Neural-network predictions for materials that may not exist (not calculations).

1. SnTiMoN2 (P4/nmm): ML-DFT-r2SCAN estimated energy gap 0.00 eV
2. Na4BrCl3 (Pm-3m): ML-B3LYP formation enthalpy -1.99 eV/atom